Estimated by a model fitted to DFT

compound, theory, remark, interface separation energy [J m⁻²]
Pa(101) on AgInTe2(110), ML-estimated r²SCAN+rVV10, this method failed a lab check: work of separation, 2
Sc5Ge3(0001) on ZrGe(001), ML-estimated r²SCAN+rVV10, -, 2.4
Au(110) on ZrTe3(001), ML-estimated r²SCAN+rVV10, -, 1.3
NiGe(001) on BiGaO3(001), ML-estimated r²SCAN+rVV10, this method failed a lab check: work of separation, 1